Surrogate-model predictions

ML-predicted r²SCAN+rVV10 run on P-6m2 WN(10-10) on Pbam PbZrO3(001) (remark: this method failed a lab check: work of separation) finished: work of separation = 1.87 J m-2
ML-predicted r²SCAN+rVV10 run on CuI(110) [F-43m] with a TiRu(110) [Pm-3m] overlayer (remark: this method failed a lab check: work of separation) finished: work of separation = 1.62 J m-2
ML-predicted r²SCAN+rVV10 run on P63/mmc Ti2AlC(0001) on Cmcm SrSn(001) finished: work of separation = 2 J m-2
ML-predicted r²SCAN+rVV10 run on Ca(111) [Fm-3m] with a MgAu(110) [Pm-3m] overlayer finished: work of separation = 1.63 J m-2